Surrogate-model predictions

formula & space group & case & method & remark & (-4/-8) level relative to the valence band maximum [eV] \\
\hline
HfO2 & Pca21 & vacancy of Hf next to a vacancy of Hf & ML-HSE & shallow levels aren't counted & 2.57 \\